Properties predicted by machine learning for possibly hypothetical materials (not calculations)

monoclinic Ta2Nb3Se2 in C2/m, No. 12 / ML-r2SCAN / E_form (SOC): -0.44 eV per atom